{"compound": "LaTl6CdGaF14", "space_group": "Cm, monoclinic", "method": "ML-DFT-r2SCAN", "mh* [m_0]": 3.7}
{"compound": "C5H10N3O4As", "space_group": "P-1, triclinic", "method": "ML-r2SCAN+rVV10", "mh* [m_0]": 8.8}
{"compound": "Sr2La2NiMo2O12", "space_group": "P2/m, monoclinic", "method": "ML-r2SCAN+U", "mh* [m_0]": 3.5}
{"compound": "Li8TaGa7S16", "space_group": "C2/c", "method": "ML-DFT-r2SCAN", "mh* [m_0]": 6.5}